Estimated by a model fitted to DFT

crystal & method & remark & result \\
\hline
Bi$_2$Ru$_2$O$_7$(111) on top of Ag$_2$GeS$_3$(100) & estimated r2SCAN+rVV10 & this method failed a lab check: work of separation & work of separation per unit area 0.7 J/m² \\
ZrTe$_2$(0001) on top of VN(100) & estimated r2SCAN+rVV10 & - & work of separation per unit area 0.7 J/m² \\
Zr-terminated orthorhombic perovskite-structured SrZrO$_3$(101)/Cd(0001) interface & estimated r2SCAN+rVV10 & this method failed a lab check: a work of adhesion's change between two substrates & interface separation energy 0.6 J/m² \\
TiRu(110) on top of ScAlO$_3$(001) & estimated r2SCAN+rVV10 & this method failed a lab check: work of separation & work of separation per unit area 2.6 J/m² \\
Ni$_3$C(11$\bar{2}$3) on top of RuP$_2$(010) & estimated r2SCAN+rVV10 & this method failed a lab check: work of separation & work of separation per unit area 3.3 J/m² \\
Ba$_3$In$_2$O$_6$(001) on top of SrO(100) & estimated r2SCAN+rVV10 & - & work of separation per unit area 0.5 J/m² \\
InTe(111) on top of PdCu$_3$(111) & estimated r2SCAN+rVV10 & - & work of separation per unit area 1.8 J/m² \\
LaRh$_2$(111) on top of PrPt$_2$(111) & estimated r2SCAN+rVV10 & - & work of separation per unit area 3.8 J/m² \\